# Estimates from a network trained on simulations (not first-principles results)

## Mn2Te3 (P6_3/mcm, no. 193)
ML-r2SCAN+rVV10 results
incompressibility: 44.1 GPa